{"formula": "tetragonal BiAl2Se4", "sg": "P4/nnc, #126", "case": "Pd at the Se position (PdSe)", "xc": "ML-HSE06", "remark": "further charges may be stable", "(-/0) CTL above the VBM [eV]": 1.42}
{"formula": "amorphous Zn44In44Sn12 oxide", "xc": "ML-r²SCAN+rVV10", "remark": "a learned potential made the glass", "formation energy [eV atom⁻¹]": -1.69}
{"formula": "I-42d CuAlS2(110) on P42/mnm ZnF2(101)", "xc": "ML-r²SCAN+rVV10", "remark": "this method failed a lab check", "W_sep [J m-2]": 1.06}
{"formula": "rhombohedral Hf10P3C2S3", "sg": "R3m, #160", "case": "neutral P vacancy (VP), in the phosphorus-rich limit", "xc": "ML-r²SCAN", "formation energy [eV]": 3.59}
{"formula": "cubic CaAu4Sn12", "sg": "Im-3, #204", "case": "(100) surface plane", "xc": "ML-r²SCAN", "WF [eV]": 4.29}
{"formula": "monoclinic Mn5TiO12", "sg": "C2/m, #12", "xc": "ML-r²SCAN+rVV10", "shear modulus [GPa]": 51}
{"formula": "monoclinic AgRu(SO4)2", "sg": "C2/m, #12", "xc": "ML-r²SCAN", "CBM effective mass [m_e]": 11.9}
{"formula": "cubic titanium nitride (100) on cubic ruthenium aluminide (100), lattice match 2", "xc": "ML-r²SCAN+rVV10", "remark": "this method failed a lab check", "W_sep [J m-2]": 4.73}
{"formula": "a-Ga0.54Y0.23Ta0.23O1.73", "xc": "an ML model of a learned potential", "mass per unit volume [g/cc]": 5.45}
{"formula": "monolayer Bi2Se3 on MoSi2(110)", "xc": "ML-r²SCAN+rVV10", "rigid work of separation [J m-2]": 1.21}
{"formula": "interface of Al0.1875Ga0.8125As0.3125Sb0.6875 with Al0.875Ga0.125As0.3125Sb0.6875 on a (001) GaSb substrate", "xc": "ML-HSE06 + spin-orbit coupling", "remark": "this method failed a lab check", "CBO (Al0.875Ga0.125As0.3125Sb0.6875 relative to Al0.1875Ga0.8125As0.3125Sb0.6875) [eV]": 0.43}
{"formula": "MnSi16Mo3Pt28", "sg": "P-3m1", "xc": "ML-r²SCAN", "shear modulus [GPa]": 70}
{"formula": "crystalline W3Nb/zirconia", "xc": "ML-r²SCAN", "remark": "a learned potential made the glass", "unrelaxed work of adhesion [J m-2]": 3.30}
{"formula": "tetragonal Cu2BeGeS4", "sg": "I-42m, #121", "xc": "ML-r²SCAN", "effective hole mass [m_e]": 0.73}
{"formula": "tetragonal TaZr2Sb", "sg": "P42/mmc, #131", "case": "(212) surface plane", "xc": "ML-r²SCAN", "γ_surf [J m-2]": 1.59}
{"formula": "tetragonal Mg2MnSnS4", "sg": "I-42m, #121", "case": "(102) surface plane", "xc": "ML-r²SCAN", "ionisation energy [eV]": 5.32}
{"formula": "orthorhombic TlInO2", "sg": "Ima2, #46", "xc": "ML-r²SCAN", "average lattice thermal conductivity κL at room temperature without isotope scattering (Boltzmann transport equation, r2SCAN) [W/m-K]": 1.86}
{"formula": "cubic Hf6IrSi", "sg": "F4132, #210", "case": "(100) surface plane", "xc": "ML-r²SCAN", "γ_surf [J m-2]": 2.10}
{"formula": "interface of Cd0.8125Zn0.1875Se with indium phosphide on a (110) GaSb substrate", "xc": "ML-HSE06 + spin-orbit coupling", "remark": "this method failed a lab check", "CBO (InP relative to Zn0.1875Cd0.8125Se) [eV]": -0.06}
{"formula": "rhombohedral AlTlTe3", "sg": "R-3, #148", "xc": "ML-r²SCAN", "shear modulus [GPa]": 9.9}
{"formula": "Cs3Y3ZrS8", "sg": "R-3m", "xc": "ML-r²SCAN+rVV10", "CBM effective mass [m_e]": 0.60}
{"formula": "tin(100)/zinc metatitanate (0001)", "xc": "ML-r²SCAN+rVV10 with HSE06 band edges", "electron barrier height [eV]": 1.79}
{"formula": "single-layer hafnium diselenide/platinum(100) interface", "xc": "ML-r²SCAN+rVV10 with HSE06 band edges", "remark": "this method failed a lab check", "electron barrier height [eV]": 0.49}
{"formula": "a-Zr₂₃Al₁₂.₄O₆₄.₆", "xc": "ML-r²SCAN+rVV10", "remark": "a learned potential made the glass", "Young's modulus [GPa]": 144}